ML-DFT (r2SCAN) predicts that FeSc10Si3Ge4 in Cmce, no. 64 has a predicted bandgap of 0.00 eV.
ML-r2SCAN+rVV10 with HSE06 band edges predicts that C2/m TaAs2(10-1) on C2/m Sb2AsS2(20-1) (remark: this method failed a lab check) has a ΦBn of 0.66 eV.
ML-hybrid DFT (HSE06) gives V2CaBa2O8 in R-3m, no. 166 a predicted bandgap of 5.32 eV.
ML-DFT (r2SCAN) gives ZrMg2Sc5 in I4/mmm, no. 139 a bulk modulus B of 55 GPa.
ML-r2SCAN+rVV10 predicts that the AgNH3I (001) surface in P21/m, no. 11 (from the bulk band edges) has an IP of 5.61 eV.
ML-DFT (r2SCAN) predicts that Mg2GdLaO5 in P-4m2, no. 115 has a bulk modulus B of 146 GPa.
ML-DFT (r2SCAN) gives the Cr4MgGd (311) surface in F-43m, no. 216 a surface energy of 1.41 J m⁻².
ML-r2SCAN+rVV10 gives amorphous 71SiO2–18.1B2O3–11K2O (mol%) (remark: a learned potential made the glass) an elastic modulus of 37.5 GPa.
ML-hybrid DFT (HSE06) predicts that calcium titanium trioxide (CaTiO3) in R-3, no. 148 has a static εr of 19.8.
ML-DFT (r2SCAN) gives the Cu2ZrHf2 (0001) surface in R-3m, no. 166 a surface energy of 1.76 J m⁻².
ML-DFT (r2SCAN) gives Al2SbP in I-42d, no. 122 an average LTC at 300 K excluding isotope scattering, from r2SCAN Boltzmann transport calculations of 34 W/m·K.
ML-r2SCAN+rVV10 predicts that P6/mmm MgB2 (10-11)/R-3m Y2C (0001) (remark: this method failed a lab check) has a separation work of 2.35 J m⁻².
ML-r2SCAN+rVV10 gives ZnIrCaSr in R3m, no. 160 a formation energy of -0.32 eV/atom.
ML-DFT (r2SCAN) predicts that Au2Pt2Ru3Co3S5 in P2, no. 3 (remark: without LO-TO splitting) has a maximum zone-center phonon frequency (no LO-TO splitting) of 418 cm⁻¹.
ML-DFT (r2SCAN) gives TcMo in contact with amorphous HfSiO4, interfacial oxygen 4.5 nm⁻² (remark: a learned potential made the glass; this method failed a lab check) an effective workfunction Φ_eff of 4.70 eV.
ML-r2SCAN+rVV10 with HSE06 band edges gives P42/m La2Pd2O5 (110) with a R-3m MgCN2 (01-12) overlayer a hole barrier from the film into the substrate of -0.63 eV.